Task: estimate the ML-DFT-r2SCAN result for Mg₉AlAg₆Sn in Pm3̄m.
Answer: cohesive energy with SOC 2.51 eV/atom

Task: estimate the ML-r²SCAN+rVV10 result for K₃BS₄ in C2.
Answer: cohesive energy with SOC 3.69 eV/atom

Q: What does ML-DFT-r2SCAN give for La₂NiPtN in P4/mmm?
A: The cohesive energy with SOC is 5.48 eV/atom.

Q: What does ML-DFT-r2SCAN give for Ta₃Te₂S₂ in C2/m?
A: The cohesive energy with SOC is 5.38 eV/atom.

Task: estimate the ML-DFT-r2SCAN result for L21 Ru₂HfAl.
Answer: cohesive energy with SOC 6.27 eV/atom

Task: estimate the ML-r²SCAN+rVV10 result for Y₅Cu₂AsP₂ in Fm3̄m.
Answer: cohesive energy with SOC 5.15 eV/atom

Q: What does ML-DFT-r2SCAN give for YH₂ (yttrium dihydride) in Fm3̄m?
A: The cohesive energy with SOC is 3.81 eV/atom.

Q: What does ML-r²SCAN+rVV10 give for Rb2AcScS4 in P2/m?
A: The cohesive energy with SOC is 4.79 eV/atom.

Q: What does ML-DFT-r2SCAN give for GaCuSi6Pt4Rh2 in Amm2?
A: The cohesive energy with SOC is 5.30 eV/atom.

Task: estimate the ML-r²SCAN+rVV10 result for BaZn₂Se₃ in Immm.
Answer: cohesive energy with SOC 3.52 eV/atom

Q: What does ML-DFT-r2SCAN give for ScTi2SnC in P4/mmm?
A: The cohesive energy with SOC is 5.51 eV/atom.

Task: estimate the ML-DFT-r2SCAN result for Yb₂Ir in Pnma.
Answer: cohesive energy with SOC 4.22 eV/atom

Q: What does ML-r²SCAN+rVV10 give for Fr₂Pb₂I₅Br in Amm2?
A: The cohesive energy with SOC is 2.41 eV/atom.

Task: estimate the ML-DFT-r2SCAN result for Ba₆Mg₂In₁₁Ag₆Au₄F in P4̄m2.
Answer: cohesive energy with SOC 3.04 eV/atom

Task: estimate the ML-DFT-r2SCAN result for In₈Ir₂Ga in C2/m.
Answer: cohesive energy with SOC 3.16 eV/atom

Q: What does ML-r²SCAN+rVV10 give for Ga₄Sb₃As in C2?
A: The cohesive energy with SOC is 3.14 eV/atom.

Q: What does ML-DFT-r2SCAN give for Y₂Cu₂GeSi in P6̄m2?
A: The cohesive energy with SOC is 4.79 eV/atom.

Q: What does ML-DFT-r2SCAN give for Eu₂Si₂Ir in C2/c?
A: The cohesive energy with SOC is 4.82 eV/atom.

Task: estimate the ML-DFT-r2SCAN result for Hf₂Cu₁₁Sb₃W₆O₃₂ in Cc.
Answer: cohesive energy with SOC 5.44 eV/atom

Q: What does ML-r²SCAN+rVV10 give for CaCuVSe3 in P21/m?
A: The cohesive energy with SOC is 4.31 eV/atom.

Task: estimate the ML-DFT-r2SCAN result for CsKPbO₃ in C2/c.
Answer: cohesive energy with SOC 3.32 eV/atom

Task: estimate the ML-DFT-r2SCAN result for Cu₆Zn₃Sn₃Se₄Po₈ in Cm.
Answer: cohesive energy with SOC 2.64 eV/atom

Q: What does ML-r²SCAN+rVV10 give for SbSeBr (antimony selenobromide) in P3m1?
A: The cohesive energy with SOC is 2.66 eV/atom.

Task: estimate the ML-r²SCAN+rVV10 result for BaPb₃O₆ in P4̄n2.
Answer: cohesive energy with SOC 4.01 eV/atom

Q: What does ML-DFT-r2SCAN give for Co₂La₃Te₃ in R3̄?
A: The cohesive energy with SOC is 4.51 eV/atom.

Q: What does ML-r²SCAN+rVV10 give for BaTe₄Pd₅Rh₁₃ in R3̄?
A: The cohesive energy with SOC is 4.68 eV/atom.

Task: estimate the ML-DFT-r2SCAN result for Sr2Ni4CuSn3 in P-4m2.
Answer: cohesive energy with SOC 3.79 eV/atom

Q: What does ML-DFT-r2SCAN give for Lu₄Cu₅NiGe₄Pd₂ in F4̄3m?
A: The cohesive energy with SOC is 4.56 eV/atom.

Q: What does ML-r²SCAN+rVV10 give for LiIr₃I₈ in R3̄m?
A: The cohesive energy with SOC is 2.94 eV/atom.

Task: estimate the ML-DFT-r2SCAN result for HfTi₂TaN₄ in P2/m.
Answer: cohesive energy with SOC 6.97 eV/atom

Q: What does ML-DFT-r2SCAN give for Mo₂VCo in Amm2?
A: The cohesive energy with SOC is 5.14 eV/atom.

Q: What does ML-r²SCAN+rVV10 give for Rb₂BaLi₄Cd₄Sb₆ in P3̄m1?
A: The cohesive energy with SOC is 2.51 eV/atom.